Surrogate-model predictions

{"compound": "c-Si", "system": "interstitial Cu next to interstitial Cu", "method": "ML-HSE06", "binding energy of the 0 complex [eV]": 0.63}
{"compound": "baddeleyite-type HfO2", "system": "1NN complex of Li occupying one Hf site with a single Be interstitial", "method": "estimated HSE06", "energy lowering upon pairing, Li_Hf(-3) + Be_i(0) → Li_Hf–Be_i(-3) [eV]": 0.87}
{"compound": "c-BAs", "system": "one K atom in place of a host B atom paired with substitutional Ag on the B site at nearest-neighbour distance", "method": "ML-predicted HSE06", "binding energy for E_F pinned at mid-gap [eV]": 0.75}
{"compound": "cubic In2O3", "system": "nearest-neighbour configuration of the Ca_In substitutional defect and a single W atom replacing In", "method": "estimated HSE06", "binding energy evaluated at the conduction band's bottom [eV]": 1.35}
{"compound": "Hf0.5Zr0.5O2 in hafnia's polar orthorhombic form, with Hf and Zr in alternate (001) planes", "system": "Ge at a site normally held by Hf paired with Y substituting for Hf at nearest-neighbour distance", "method": "estimated HSE06", "binding energy (positive if they attract) (Fermi level at the conduction band's bottom) [eV]": -0.18}
{"compound": "4H-SiC", "system": "missing C atom paired with interstitial Ni", "method": "ML-HSE06", "pair binding energy for a Fermi level at the conduction band's bottom [eV]": 2.42}
{"compound": "bulk 2H-WS2", "system": "first-neighbour pair formed by Ti substituting for W and an extra Cu atom between lattice sites", "method": "ML-HSE06", "neutral complex dissociation energy [eV]": 1.91}
{"compound": "α-Al2O3", "system": "Zr substituting for Al immediately neighbouring interstitial Ni", "method": "surrogate HSE06", "binding energy in the neutral charge state [eV]": 0.89}